Estimates for ideal, clean interfaces

Formula & Method & Remark & Work of separation W$_{sep}$ [J m⁻²] \\
\hline
Y$_2$C(10-14) deposited on LiGa(110) & surrogate r2SCAN+rVV10 & - & 1.5 \\
YPt$_2$(110) deposited on NaCl(110) & surrogate r2SCAN+rVV10 & this method failed a lab check: work of separation & 0.67 \\
Ca$_4$Bi$_2$O(001) deposited on ε-GaSe(0001) & surrogate r2SCAN+rVV10 & - & 0.35 \\
I4/mmm Hf3Te2(001) on Ima2 Ca2Ga2O5(110) & surrogate r2SCAN+rVV10 & this method failed a lab check: work of separation & 0.51 \\
Tl(0001) on a WC-terminated W$_2$C(110) substrate & surrogate r2SCAN+rVV10 & this method has passed no lab check, and failed one on pairs that react & 1.73 \\
Zn(0001) on PdSi(111) (MnP structure) & surrogate r2SCAN+rVV10 & this method has passed no lab check, and failed one on pairs that react & 1.64 \\
Fm-3m ScS(100) on Fm-3m Al(111) & surrogate r2SCAN+rVV10 & - & 1.05 \\
TiO(001) deposited on Bi$_2$O$_2$S(021) & surrogate r2SCAN+rVV10 & this method failed a lab check: work of separation & 1.82 \\
ZrIr$_3$(111) deposited on BaGeO$_3$(001) & surrogate r2SCAN+rVV10 & this method failed a lab check: work of separation & 1.43 \\
Ta$_3$AlC$_2$(0001) deposited on IrO$_2$(110) & surrogate r2SCAN+rVV10 & - & 4.86 \\
Rh(111) on Ti-ended Ti2AlN(0001) (211 MAX structure) & surrogate r2SCAN+rVV10 & this method has passed no lab check, and failed one on pairs that react & 6.34 \\
Pm-3m HoMg(110) on P21/m HfSe3(001) & surrogate r2SCAN+rVV10 & this method failed a lab check: work of separation & 2.51 \\
Fm-3m Li2O(111) on I4/mmm Ba2ZnN2(001) & surrogate r2SCAN+rVV10 & - & 0.73 \\
SnS$_2$(0001) deposited on CaSO$_4$(100) & surrogate r2SCAN+rVV10 & - & 0.24 \\
Ca$_2$SiO$_4$(100) deposited on BiSe$_2$(100) & surrogate r2SCAN+rVV10 & - & 0.73 \\
HfSi$_2$(021) deposited on YbIn(110) & surrogate r2SCAN+rVV10 & - & 2.24 \\